Surrogate-model predictions

Q: What does ML-estimated r2SCAN+rVV10 give for Fd-3m YNi2(100) on I4/mcm Ni2B(211)?
A: The work of separation W_sep is 3.68 J m⁻².

Task: estimate the ML-estimated r2SCAN+rVV10 result for Zr5Si3(10-10) [P6_3/mcm] on top of TbMg(100) [Pm-3m].
Answer: work of separation W_sep 2.79 J m⁻²

Q: What does ML-estimated r2SCAN+rVV10 give for AlO2H(100) [Pnma] on top of MgO(100) [Fm-3m]?
A: The work of separation W_sep is 0.66 J m⁻².

Task: estimate the ML-estimated r2SCAN+rVV10 result for the Ce(111)/polar orthorhombic hafnia-structured ZrO2(210) interface (remark: this method failed a lab check: a work of adhesion's change between two substrates).
Answer: work of separation W_sep 1.82 J m⁻²

Q: What does ML-estimated r2SCAN+rVV10 give for CaSe(100) [Fm-3m] on top of BaTiO3(100) [Amm2]?
A: The work of separation W_sep is 1.57 J m⁻².

Q: What does ML-estimated r2SCAN+rVV10 give for ZrTe(10-11) [P-6m2] on top of NbTe2(20-1) [C2/m]?
A: The work of separation W_sep is 1.4 J m⁻².

Task: estimate the ML-estimated r2SCAN+rVV10 result for KMgF3(110) [Pm-3m] on top of Si3Ge(112) [P-4m2] [diamond structure (110)].
Answer: work of separation W_sep 0.94 J m⁻²

Q: What does ML-estimated r2SCAN+rVV10 give for ZnSe(110) [F-43m] on top of ZnF2(110) [P4_2/mnm]?
A: The work of separation W_sep is 0.32 J m⁻².